Within ML-r2SCAN with HSE06 band edges, PtCoO2 on a ZnO(10-10) substrate (remark: this method failed a lab check) is found to have an electron barrier of 1.25 eV. HfSn on a Ge(110) substrate was studied in ML-r²SCAN, where its interface energy equals 0.31 J/m². Ba3Fe4Au (P4/mmm) was studied in ML-r²SCAN, where its shear modulus equals 13.3 GPa. Within ML-r²SCAN, Mg2Sc3ZrON5 (Pm) is found to have a mean electron effective mass of 0.51 m_e. LaSi on AlGaN2(000-1) was studied in ML-r²SCAN, where its interface energy equals 0.54 J/m². Within ML-r2SCAN+rVV10, double-layer TaNiTe5 (remark: this method failed a lab check) is found to have a work of separation of 0.347 J/m². The (131) facet of tantalum pentoxide (Cmmm) was studied in ML-r²SCAN, where its surface energy equals 0.80 J/m2. Within ML-r2SCAN+rVV10 with HSE06 band edges, Pnma TiSi(001) on R-3m Bi2Se3(0001) (remark: this method failed a lab check) is found to have an electron barrier of -0.81 eV.